Values estimated by a neural network for known or invented materials:

When Ba6SrTe3Br7Cl (space group Ima2) is calculated with ML-r2SCAN and r2SCAN+rVV10, the reflectance below the gap is 0.108.